These calculated values have been blurred a little, so none is exact

approximate HSE06 predicts that a complex of a substitutional Mg impurity at the Si site and Li at an interstitial site in quartz (silicon dioxide) [P3221] has a binding energy (positive if they attract) (Mg_Si(-1) + Li_i(+1) → Mg_Si–Li_i(0)) of 1.65 eV. approximate HSE06 gives a complex of a substitutional C impurity at the O site and a substitutional Ti impurity at the Zr site in m-zirconium oxide a binding energy (positive if they attract) (between neutral defects) of 0.73 eV. approximate HSE06 gives Al on In's site next to Zr on In's site in bixbyite In2O3 [Ia-3] a binding energy (positive if they attract) (between neutral defects) of 0.21 eV. approximate HSE06 gives a complex of a substitutional Al impurity at the Mg site and a substitutional Sc impurity at the Mg site in magnesia a binding energy (positive if they attract) (Fermi level at the valence band's top) of -0.43 eV. approximate HSE06 predicts that a complex of H at an interstitial site and H at an interstitial site in alpha-aluminium oxide (remark: a lower state of H_i–H_i(+3) may be missing) has a binding energy (positive if they attract) (H_i(+1) + H_i(+1) + h⁺ → H_i–H_i(+3)) of 0.52 eV. approximate HSE06 predicts that a complex of a substitutional F impurity at the O site and a substitutional F impurity at the O site in sinoite (disilicon dinitride oxide) has a binding energy (positive if they attract) (F_O(+1) + F_O(+1) → F_O–F_O(+2)) of -0.43 eV. approximate HSE06 predicts that a complex of a substitutional Ga impurity at the Al site and a substitutional Ge impurity at the Al site in aluminium nitride has a binding energy (positive if they attract) (Ga_Al(0) + Ge_Al(+1) → Ga_Al–Ge_Al(+1)) of 0.17 eV. approximate HSE06 gives Si on La's site next to a vacancy of O in hexagonal La2O3 [P-3m1] (remark: the host may rearrange around Si_La–v_O(-3)) a binding energy (positive if they attract) (Si_La(-1) + v_O(-2) → Si_La–v_O(-3)) of 1.54 eV. approximate HSE06 gives a complex of a substitutional In impurity at the Ga site and a substitutional Mn impurity at the Ga site in gallium(III) nitride a binding energy (positive if they attract) (between neutral defects) of 0.11 eV. approximate HSE06 predicts that a complex of a substitutional La impurity at the Ca site and a substitutional Y impurity at the Ca site in calcium difluoride [Fm-3m] has a binding energy (positive if they attract) (La_Ca(+1) + Y_Ca(+1) → La_Ca–Y_Ca(+2)) of -0.98 eV. approximate HSE06 gives B on Si's site next to Zn on Si's site in diamond cubic Si [Fd-3m] a binding energy (positive if they attract) (B_Si(-1) + Zn_Si(0) → B_Si–Zn_Si(-1)) of 0.4 eV. approximate HSE06 predicts that a complex of a substitutional C impurity at the Si site and a vacant Ge site in zincblende Si0.5Ge0.5 (ordered alloy structure) (remark: C_Si–v_Ge(-2) can rearrange into a lower defect; C_Si(0) can rearrange into a lower defect; v_Ge(-2) can rearrange into a lower defect) has a binding energy (positive if they attract) (C_Si(0) + v_Ge(-2) → C_Si–v_Ge(-2)) of 0.47 eV.